| Crystal | Space group | Theory | Room-temperature resistivity [μΩ-cm] |
|---|---|---|---|
| rhombohedral Li2YbScAl3Ni | R-3m | ML-r²SCAN | 28 |
| hexagonal Ti8PC4N3 | P6_3/mmc | ML-GGA-PBEsol | 27 |
| trigonal LaFeCoSi2 | P-3m1 | ML-r²SCAN | 24 |
| orthorhombic Ta2N | Fmmm | ML-r²SCAN | 21 |
| hexagonal ScIrSn | P6_3/mmc | ML-r²SCAN | 34 |
| tetragonal Au2CuAl | P4/mmm | ML-PBEsol + SOC | 9 |
| cubic CaPt2 | Fd-3m | ML-r²SCAN | 26 |
| tetragonal SrAu2Ni2 | P4/nmm | ML-PBEsol + SOC | 28 |